To the reader: each result here is what a machine-learned model estimates the named functional would give, not a calculation or measurement. Some random noise has been added.

Q: What is the ML-predicted r2SCAN+rVV10 work of separation after relaxation for W(110) deposited over 9.9 atoms/nm² of fluorine on B-type pentoxide-structured Nb2O5(111) (remark: this method failed a lab check: a work of adhesion's change between two substrates)? A: about 0.34 J/m^2.
If you need the relaxed separation work (lower of the values for leaving the impurity on the film or on the substrate) for TiAl(101) bonded to rock salt-structured CaO(001) with hydrogen at 10.2 atoms per nm² in between (remark: this method failed a lab check: a work of adhesion's change between two substrates), ML-predicted r2SCAN+rVV10 gives 0.92 J/m^2.
For the relaxed separation work (lower of the values for leaving the impurity on the film or on the substrate) of W(110) on HfO2(001) (baddeleyite type) with chlorine at 2/3 monolayer coverage where the two meet (remark: this method failed a lab check: a work of adhesion's change between two substrates), ML-predicted r2SCAN+rVV10 yields 0.3 J/m^2.
The predicted work of separation for the RuAl(110)/aluminium diboride-structured YB2(10-11) junction incorporating sulfur at a dose of 1.3e15 cm^-2 (remark: this method has passed no lab check, and failed one on pairs that react), using ML-predicted r2SCAN+rVV10, is 2.02 J/m^2.
For the Cu(001)/fluorite-structured CaF2(111) junction incorporating 6.6 chromium atoms per square nanometre (remark: this method failed a lab check: a work of adhesion's change between two substrates), the ML-predicted r2SCAN+rVV10 relaxed work of separation (cost per unit area of detaching the film, with the impurity on the more favourable face) is 0.7 J/m^2.
Q: What is the ML-predicted r2SCAN impurity-modified work of separation for the Ta(110)-on-TiAl-terminated antiperovskite-structured Ti3AlN(001) interface carrying boron at a dose of 7.4e14 cm^-2 (remark: not checked against measurements)? A: about 4.6 J/m^2.
The relaxed interfacial work of separation that ML-predicted r2SCAN assigns to Zn(0001) on rhombohedral trifluoride-structured AlF3(11-20) with 4.3 atoms/nm² of hydrogen trapped beneath the film (remark: not checked against measurements) is 0.1 J/m^2.
Estimated separation energy per unit area (after relaxation, impurity kept on the side that minimizes the energy) for Cu(001) on TaN-terminated ε-Fe2N-structured Ta2N(-12-11) with carbon at an areal density of 10.8 nm^-2 trapped beneath the film (remark: not checked against measurements) (ML-predicted r2SCAN): 1.28 J/m^2.
Result for the Cr(110)/sinoite-structured Si2N2O(110) interface with carbon at a coverage of 0.17 ML (remark: not checked against measurements), ML-predicted r2SCAN level, work of separation (relaxed separated slabs minus the joined interface, per unit area, with the impurity on its preferred side): about 1.99 J/m^2.
In this work, the relaxed interfacial work of separation for an overlayer of In(101) on Mn5Si3-structured Ti5Si3(10-10) with 0.45 ML of fluorine at the buried interface (remark: not checked against measurements) at the ML-predicted r2SCAN level is 0.74 J/m^2.
